Approximate values from a learned model for real and hypothetical materials:

When the Rh<sub>2</sub>Sb–diamond(001) interface is calculated with ML-r2SCAN with HSE06 band edges (remark: this method failed a lab check), the electron Schottky barrier is 4.43 eV.
We ran ML-r2SCANh on KCu<sub>2</sub>SbSe<sub>4</sub> in I-42m and found that its formation energy per atom is -0.49 eV/atom.
When a cobalt(0001)/titanium monosilicide (210) stack is calculated with ML-r2SCAN+rVV10 (remark: this method failed a lab check), the ideal work of separation (W<sub>sep</sub>) is 3.69 J m-2.
We ran an ML model of a learned potential on amorphous Si<sub>0.61</sub>Al<sub>0.35</sub>La<sub>0.04</sub>O<sub>1.8</sub> and found that its mass density is 2.54 g/cm^3.
When amorphous Si<sub>0.59</sub>Y<sub>0.21</sub>Sr<sub>0.2</sub>O<sub>1.69</sub> is calculated with ML-r2SCAN with HSE06's shift (remark: a learned potential made the glass; this method failed a lab check), the predicted optical band gap E<sub>g</sub> from the Tauc plot is 6.40 eV.
When Ti<sub>2</sub>PoO<sub>6</sub> in C2 is calculated with ML-r2SCAN+U, the formation energy per atom is -2.57 eV/atom.
When the Si<sub>Ga</sub> defect in ordered GaAs<sub>0.5</sub>P<sub>0.5</sub> in P-4m2 (in the growth regime where the defect forms most readily) is calculated with ML-r2SCAN with HSE06 band edges (remark: further charges may be stable), the defect formation energy at mid-gap is 0.39 eV.
We ran ML-DFT-r2SCAN on Y<sub>4</sub>PdSi<sub>3</sub> in Pmm2 and found that its predicted E<sub>gap</sub> is 0.00 eV.
When the tetragonal CZTSe(100)/cubic cadmium sulfide (100) heterojunction is calculated with ML-r2SCAN+rVV10 with HSE06 band edges, the hole barrier from Cu<sub>2</sub>ZnSnSe<sub>4</sub> into CdS is 1.34 eV.
When TiRu on AlGaAs2(001) is calculated with ML-r2SCAN with HSE06 band edges (remark: this method failed a lab check), the electron Schottky barrier is 0.87 eV.
We ran ML-DFT-HSE06 on ordered Cs<sub>1.5</sub>Rb<sub>1.5</sub>H<sub>3</sub>S<sub>4</sub> in P2<sub>1</sub>2<sub>1</sub>2<sub>1</sub> and found that its predicted E<sub>gap</sub> is 3.88 eV.
We ran ML-r2SCAN+U+rVV10 on the (11-20) surface of Rb<sub>4</sub>CaCl<sub>6</sub> in R-3c and found that its ionization potential is 6.40 eV.
When Rb3VGa4Sb6 in P-4 is calculated with ML-r2SCAN+rVV10, the effective mass of electrons is 0.88 m_e.
We ran ML-DFT-r2SCAN on Zr<sub>2</sub>Ir<sub>2</sub>Zn in Immm and found that its ħω_p is 4.33 eV.
We ran an ML model of a dielectric-dependent hybrid + SOC on a β-AlGa<sub>0.75</sub>In<sub>0.25</sub>O<sub>3</sub>/β-Ga<sub>0.5</sub>Al<sub>1.5</sub>O<sub>3</sub> heterostructure on a (010) β-Al<sub>0.5</sub>Ga<sub>1.5</sub>O<sub>3</sub> substrate (remark: this method failed a lab check) and found that its electron barrier from β-AlIn<sub>0.25</sub>Ga<sub>0.75</sub>O<sub>3</sub> into β-Al<sub>1.5</sub>Ga<sub>0.5</sub>O<sub>3</sub> is 0.92 eV.
We ran ML-DFT-HSE06 on the (0001) surface of Mg<sub>2</sub>CrV<sub>3</sub>S<sub>8</sub> in R-3m (from the bulk band edges) and found that its ionization potential is 5.42 eV.
We ran ML-DFT-r2SCAN on Fe<sub>4</sub>NiVSi<sub>4</sub> in R3m and found that its bulk modulus B is 213 GPa.
We ran ML-r2SCAN+U on NbV<sub>2</sub>O<sub>6</sub> in Amm2 and found that its bulk modulus B is 222 GPa.
When D03 triiron silicide (110) grown on η′-Cu<sub>6</sub>Sn<sub>5</sub>(100) is calculated with ML-r2SCAN+rVV10 (remark: this method failed a lab check), the separation work is 2.64 J m-2.
We ran ML-DFT-r2SCAN on Ca2AlBiP2S10 in P-1 (at 300 K) and found that its phonon thermal conductivity of the isotopically pure crystal is 0.85 W m-1 K-1.
When PAg<sub>3</sub> in Pm-3m is calculated with ML-DFT-r2SCAN, the predicted E<sub>gap</sub> is 0.00 eV.
We ran ML-DFT-r2SCAN on amorphous SiO2/HfO2 with an oxide layer of 75% Te and 25% Sc (remark: a learned potential made the glass; this method failed a lab check; the HfO2 is largely crystalline) and found that its ΔV<sub>T</sub> is -0.703 V.
We ran ML-r2SCAN with HSE06 band edges on Zn vacancy in ZnP2O6 in C2/m (in the growth that favours it most) (remark: further charges may be stable) and found that its defect formation energy at mid-gap is 0.44 eV.
We ran ML-DFT-r2SCAN on GdB6 on ZnS(001) and found that its interface energy per unit area is 0.21 J m-2.
We ran ML-DFT-r2SCAN on Ba7Sr2In9Ag3Pd12 in P-4m2 and found that its predicted E<sub>gap</sub> is 0.00 eV.
We ran ML-DFT-r2SCAN on a crystalline CdNi gate on a-Al<sub>2</sub>O<sub>3</sub> (remark: a learned potential made the glass; this method failed a lab check) and found that its EWF is 4.26 eV.
We ran ML-r2SCAN with HSE06 band edges on the P<sub>Ga</sub> defect in ordered Ga<sub>0.5</sub>In<sub>0.5</sub>P in I-42d (remark: further charges may be stable) and found that its (-1/0) charge transition level above the VBM is 1.80 eV.
When the In<sub>K</sub> defect in ordered KIn<sub>0.5</sub>Al<sub>0.5</sub>O<sub>2</sub> in P-3m1 is calculated with ML-DFT-HSE06 (remark: further charges may be stable), the (0/+1) charge transition level above the VBM is 2.72 eV.
We ran ML-r2SCAN+rVV10 with HSE06 band edges on the tetragonal Sr<sub>3</sub>Ti<sub>2</sub>O<sub>7</sub>(001)/tetragonal rubidium azide (100) heterojunction and found that its hole barrier from Sr<sub>3</sub>Ti<sub>2</sub>O<sub>7</sub> into RbN<sub>3</sub> is 1.07 eV.
We ran ML-r2SCAN+rVV10 on the (331) surface of Ti2IrAl in Fm-3m and found that its surface energy γ is 2.07 J m-2.
When amorphous Ge<sub>0.46</sub>As<sub>0.23</sub>S<sub>0.31</sub> is calculated with an ML model of a learned potential, the mass density is 4.09 g/cm^3.
We ran ML-DFT-r2SCAN on CrPd<sub>12</sub>Sb<sub>3</sub> in P-62m and found that its ħω_p is 2.77 eV.